junction between LaGa0.5Sc0.5O3 and Ba0.5Sr0.5TiO3 on SrTiO3(001) by an ML model of a dielectric-dependent hybrid + SOC (remark: this method failed a lab check) => hole barrier from LaGa0.5Sc0.5O3 into Ba0.5Sr0.5TiO3 -0.34 eV
Ba0.5Sr0.5TiO3/LaScO3 on KNbO3(001) by an ML model of a dielectric-dependent hybrid + SOC (remark: this method failed a lab check) => hole barrier from Ba0.5Sr0.5TiO3 into LaScO3 0.28 eV
junction between β-Al1.5In0.5O3 and β-Al1.25Ga0.75O3 on β-Ga2O3(−201) by an ML model of a dielectric-dependent hybrid + SOC (remark: this method failed a lab check) => hole barrier from β-Al1.5In0.5O3 into β-Al1.25Ga0.75O3 0.23 eV
junction between potassium metaantimonate and CaHf0.5Sn0.5O3 on BaHf0.75Ti0.25O3(001) by an ML model of a dielectric-dependent hybrid + SOC (remark: this method failed a lab check) => hole barrier from KSbO3 into CaHf0.5Sn0.5O3 0.41 eV
PbHfO3/SrSnO3 on Sr0.5Pb0.5SnO3(001) by an ML model of a dielectric-dependent hybrid + SOC (remark: this method failed a lab check) => hole barrier from PbHfO3 into SrSnO3 1.40 eV
β-Ga2O3/β-Al0.25Ga1.75O3 on β-Al1.25In0.25Ga0.5O3(−201) by an ML model of a dielectric-dependent hybrid + SOC (remark: this method failed a lab check) => hole barrier from β-Ga2O3 into β-Al0.25Ga1.75O3 0.02 eV
junction between β-Al0.25Ga1.75O3 and β-In0.5Ga1.5O3 on β-Al1.25In0.25Ga0.5O3(−201) by an ML model of a dielectric-dependent hybrid + SOC (remark: this method failed a lab check) => hole barrier from β-Al0.25Ga1.75O3 into β-In0.5Ga1.5O3 -0.39 eV
junction between β-Al0.75In0.25GaO3 and β-Al1.5Ga0.5O3 on β-Al1.5In0.5O3(010) by an ML model of a dielectric-dependent hybrid + SOC (remark: this method failed a lab check) => hole barrier from β-Al0.75In0.25GaO3 into β-Al1.5Ga0.5O3 0.17 eV